crystal; space group; method; remark; result
ZnMgSrN2; P3, trigonal; ML-r²SCAN; -; formation energy -0.7 eV per atom
In0.1875Al0.8125N/Al0.875Ga0.125N on ZnO(0001); -; ML-HSE06 + SOC; this method failed a lab check; valence band offset Ev(In0.1875Al0.8125N) − Ev(Al0.875Ga0.125N) 0.1 eV
NiCo; P-6m2, hexagonal; ML-r²SCAN; -; shear modulus μ 101 GPa
Co9Sc2Th; R-3m, rhombohedral; ML-r²SCAN; -; shear modulus μ 33 GPa
Be2Mn4Ba2Si2ClO15; P4bm, tetragonal; ML-r2SCAN+U; -; conduction-band effective mass 2.2 m_e
amorphous Ti54Nb30N16 oxide; -; ML-r²SCAN; a learned potential made the glass; static dielectric constant ε0 27
AuPd8As2(101) slab; C2/m, monoclinic; ML-RPBE; -; *CO adsorption energy ΔE from RPBE -1.5 eV
LaCoHCl3; P2/m; ML-GW (G₀W₀@HSE06); -; predicted Eg 3.1 eV
Pd solute in Al at 850 K; -; ML-r²SCAN; -; grain boundary segregation free energy -0.4 eV
HfAl3 on Si(110), with segregated Ga; -; ML-r²SCAN; -; interface energy 1.1 J/m2
NbTi5N4F2; Amm2, orthorhombic; ML-r²SCAN; -; formation energy -1.9 eV per atom
Hf2Si on InP(001); -; ML-r2SCAN with HSE06 band edges; this method failed a lab check; electron barrier height 0.4 eV
non-crystalline Hf-Ba-Si-Ti-O (cation ratio Hf:Ba:Si:Ti = 69:13:11:7); -; ML-r²SCAN; a learned potential made the glass; static dielectric constant ε0 16
FeN; Fm-3m; ML-r²SCAN; -; average linear thermal expansion coefficient at room temperature 10 ×10⁻⁶ K⁻¹
GaSb/In0.6875Al0.3125As0.5625Sb0.4375 on InP(001); -; ML-HSE06 + SOC; this method failed a lab check; valence band offset Ev(GaSb) − Ev(In0.6875Al0.3125As0.5625Sb0.4375) 0.4 eV
cobalt(0001)/1L α-In2Se3 (tetrahedral indium down) junction; -; ML-r2SCAN+rVV10 with HSE06 band edges; this method failed a lab check; electron barrier height 0.1 eV